Estimates from a network trained on simulations for known or invented materials (not calculations)

With ML-r2SCAN, we obtain for La3Y2Si2Au5 in Pmm2 a Drude plasma energy ħΩ_p of 2.8 eV. Calculations on C in an hcp Co matrix (T = 550 K) with ML-r2SCAN yield a Gibbs energy of GB segregation of -0.6 eV. With ML-r2SCAN, we obtain for Li5NbO4 in P21/m a bulk modulus of 105 GPa. With ML-r²SCAN+rVV10, we obtain for amorphous Ni64B36 oxynitride with 55% N (remark: a learned potential made the glass) a per-atom formation energy of -0.9 eV/atom. Calculations on Rb2PdBr4 in P4/mmm with ML-r²SCAN+rVV10 yield an effective mass of electrons of 0.9 mₑ. Calculations on CsSnTe3 in P-31m (at 300 kelvin) with ML-r²SCAN+rVV10 yield an isotopically pure lattice thermal conductivity of 0.5 W m-1 K-1. With ML-r2SCAN, we obtain for Sc3CO2 in Immm a room-temperature resistivity of 13 μΩ cm. Calculations on a ScCu/Si(110) stack, with Ge segregated at the interface with ML-r²SCAN with HSE06 band edges (remark: this method failed a lab check) yield an electron injection barrier of 0.3 eV. Calculations on orthorhombic Nb2C(100) on cubic Bi4Si3O12(100) with ML-r²SCAN+rVV10 with HSE06 band edges (remark: this method failed a lab check) yield an electron injection barrier of 2.1 eV. With ML-r2SCAN, we obtain for C8H20NiO4P2S4(110) surface in P21/c a surface energy σ of 0.1 J m-2. Calculations on V_Ag in AgIn2AsSe2 in I-4m2 (in the growth environment that most promotes this defect) with ML-r²SCAN+rVV10 with HSE06 band edges (remark: further charges may be stable) yield an E_form (EF at midgap) of 0.7 eV. With ML-HSE06 with spin–orbit coupling, we obtain for the GaSb0.5625As0.4375/In0.25Ga0.75As0.0625P0.9375 heterojunction (substrate: InP(001)) (remark: this method failed a lab check) a CBO (second layer relative to the first layer) of 0.0 eV. Calculations on InYO3 in C2 with ML-r2SCAN (remark: without LO-TO splitting) yield a highest-frequency Γ mode without LO–TO splitting of 603 cm^-1. Calculations on face-centered cubic Pd(100) on cubic La2O3(110) with ML-r²SCAN+rVV10 with HSE06 band edges (remark: this method failed a lab check) yield an electron injection barrier of 2.4 eV. With ML-r2SCAN, we obtain for glassy Nb24Te5.3O70.7 (remark: a learned potential made the glass) a static dielectric constant ε0 of 25. Calculations on cubic MgAu(110) on cubic LaAlO3(110) with ML-r²SCAN+rVV10 with HSE06 band edges (remark: this method failed a lab check) yield an electron injection barrier of 0.8 eV. With ML-r2SCAN, we obtain for Li2LaSi2C(112) surface in I4/mmm a r2SCAN-calculated nitrogen adsorption energy ΔE_N of -1.2 eV. Calculations on melt-quenched amorphous tantalum-molybdenum-nickel (76 at.% Ta, 16 at.% Mo and 8 at.% Ni) with ML-r2SCAN (remark: a learned potential made the glass; the modulus is about 15% above a fully relaxed glass's) yield a Young's modulus of elasticity of 144 GPa. Calculations on CoP3O9 in Cc with ML-r²SCAN+U, with HSE06's ε∞ yield a static dielectric constant κ of 7. Calculations on CsLiMg2As2 in P-3m1 with ML-r2SCAN yield a hole effective mass of 0.8 mₑ. Calculations on MgHg2S3(121) surface in Imm2 with ML-r2SCAN yield an adsorption energy of H2O calculated with the r²SCAN functional of -0.8 eV. With ML-r2SCAN, we obtain for amorphous Nb43Ti37Ta20 oxide (remark: a learned potential made the glass) a static dielectric constant ε0 of 25. Calculations on Tc3N2 in R-3m with ML-r2SCAN yield a bulk modulus of 359 GPa. With ML-r²SCAN with HSE06 band edges, we obtain for a RuZn3/H-terminated diamond(111) stack (remark: this method failed a lab check) an electron injection barrier of 4.8 eV. With ML-r2SCAN, we obtain for K4BN2Cl in C2/m a static dielectric constant κ of 7. With ML-r²SCAN+rVV10, we obtain for Ag2Sr5Ca10As4S18 in P3m1 a bulk modulus of 55 GPa. With ML-r2SCAN, we obtain for Mg4GeSb2As2 in P63/m (temperature: 300) an isotope-pure κph at room temperature, averaged over directions (BTE, r2SCAN) of 1.4 W m-1 K-1. Calculations on Ca(NH3)2(BH4)2 in Pbcn with ML-r²SCAN+rVV10 yield a formation energy from the elements of -0.4 eV/atom. Calculations on B2 TlCl(100) on a cubic InSb(100) substrate, coincidence cell 2 with ML-r²SCAN+rVV10 with HSE06 band edges yield a VBO (film relative to the substrate) of -1.6 eV. With ML-r2SCAN, we obtain for Hf2Pt(100) surface in I4/mmm a work function of 3.7 eV. With ML-r²SCAN+U, we obtain for Pr2CuO4 in I4/mmm an effective mass of electrons of 0.8 mₑ. Calculations on the (111) surface of Li3RhCu4 in P2/m with ML-r2SCAN yield a surface energy σ of 1.2 J m-2.